Crystal & Symmetry & Case & Functional & Formation energy [eV] \\
\hline
Au$_3$Pt$_2$Ag$_8$ & C2/m & neutral Pt vacancy (V$_{\mathrm{Pt}}$), Pt-rich conditions & ML-r²SCAN & 0.73 \\